Surrogate-model predictions for known or invented materials (not first-principles results)

compound & symmetry & functional & ΔEf [eV per atom] \\
\hline
AuPt2ZnO6 & No. 65 & ML-r2SCAN meta-GGA & -0.7 \\